Estimates for ideal, clean interfaces

ML-r²SCAN+rVV10 gives rhombohedral CaCN2(11-20) covered by tetragonal MgH2(100) a W_sep of 0.6 J/m².